Estimated by a model fitted to DFT

Task: estimate the ML-estimated r2SCAN+rVV10 result for a Nb₃Si(100)/BeS(110) stack (remark: this method failed a lab check: work of separation).
Answer: work of separation W_sep 1.46 J/m²

Task: estimate the ML-estimated r2SCAN+rVV10 result for a BaAg₅(112̄1)/KF(100) stack (remark: this method failed a lab check: work of separation).
Answer: work of separation W_sep 0.42 J/m²

Task: estimate the ML-estimated r2SCAN+rVV10 result for a Pd(110)/TlInS₂(0001) stack (remark: this method failed a lab check: work of separation).
Answer: work of separation W_sep 1.36 J/m²

Task: estimate the ML-estimated r2SCAN+rVV10 result for a TiRe(110)/OsAs₂(010) stack (remark: this method failed a lab check: work of separation).
Answer: work of separation W_sep 3.82 J/m²

Task: estimate the ML-estimated r2SCAN+rVV10 result for a ScNi₂(111)/NdSe(100) stack.
Answer: work of separation W_sep 2.24 J/m²

Q: What does ML-estimated r2SCAN+rVV10 give for a PtCoO₂(011̄2)/HfS₂(0001) stack (remark: this method failed a lab check: work of separation)?
A: The work of separation W_sep is 0.71 J/m².

Task: estimate the ML-estimated r2SCAN+rVV10 result for a Cr₂AlC(0001)/LiBr(110) stack (remark: this method failed a lab check: work of separation).
Answer: work of separation W_sep 0.82 J/m²

Task: estimate the ML-estimated r2SCAN+rVV10 result for a TaTe₄(110)/CdF₂(111) stack (remark: this method failed a lab check: work of separation).
Answer: work of separation W_sep 0.31 J/m²

Task: estimate the ML-estimated r2SCAN+rVV10 result for a CoSi(110)/CuAlS₂(110) stack (remark: this method failed a lab check: work of separation).
Answer: work of separation W_sep 1.07 J/m²

Q: What does ML-estimated r2SCAN+rVV10 give for a film of Os(0001) on HfO₂(1̄11) (baddeleyite type) (remark: this method failed a lab check: a work of adhesion's change between two substrates)?
A: The work of separation W_sep is 1.51 J/m².

Task: estimate the ML-estimated r2SCAN+rVV10 result for a LaPb₃(111)/K₃Sb(0001) stack (remark: this method failed a lab check: work of separation).
Answer: work of separation W_sep 0.43 J/m²

Task: estimate the ML-estimated r2SCAN+rVV10 result for a Ba₅Nb₄O₁₅(0001)/InGaO₃(0001) stack.
Answer: work of separation W_sep 0.63 J/m²

Task: estimate the ML-estimated r2SCAN+rVV10 result for a MnAs(101̄1)/ScB₂(112̄0) stack.
Answer: work of separation W_sep 2.69 J/m²

Task: estimate the ML-estimated r2SCAN+rVV10 result for a PbF₂(110)/Cu₂CdGeSe₄(001) stack.
Answer: work of separation W_sep 0.32 J/m²

Q: What does ML-estimated r2SCAN+rVV10 give for an YbHg(110)/K₃OI(100) stack (remark: this method failed a lab check: work of separation)?
A: The work of separation W_sep is 1.32 J/m².

Task: estimate the ML-estimated r2SCAN+rVV10 result for Ir(001) on LaScO3(100) (orthorhombic perovskite structure) (remark: this method failed a lab check: a work of adhesion's change between two substrates).
Answer: work of separation W_sep 2.09 J/m²

Task: estimate the ML-estimated r2SCAN+rVV10 result for a K₂PdCl₄(001)/MgTe₂(100) stack.
Answer: work of separation W_sep 0.23 J/m²

Task: estimate the ML-estimated r2SCAN+rVV10 result for a ScPt₃(110)/V₃B₂(201) stack.
Answer: work of separation W_sep 4.97 J/m²

Task: estimate the ML-estimated r2SCAN+rVV10 result for a ZnSiAs₂(100)/CaGeN₂(001) stack.
Answer: work of separation W_sep 1.43 J/m²

Q: What does ML-estimated r2SCAN+rVV10 give for a LaH₂(111)/AcH₂(111) stack?
A: The work of separation W_sep is 1.57 J/m².

Q: What does ML-estimated r2SCAN+rVV10 give for an IrAs₃(100)/tetragonal BaTiO₃(100) stack?
A: The work of separation W_sep is 0.57 J/m².

Q: What does ML-estimated r2SCAN+rVV10 give for a SrGa₄(103)/BaMg₂As₂(101̄1) stack (remark: this method failed a lab check: work of separation)?
A: The work of separation W_sep is 1.03 J/m².

Q: What does ML-estimated r2SCAN+rVV10 give for a NbIr(101)/KZnF₃(100) stack (remark: this method failed a lab check: work of separation)?
A: The work of separation W_sep is 1.86 J/m².

Q: What does ML-estimated r2SCAN+rVV10 give for Aea2 Si2CN4(100) on P4/mbm RbAlF4(001)?
A: The work of separation W_sep is 0.15 J/m².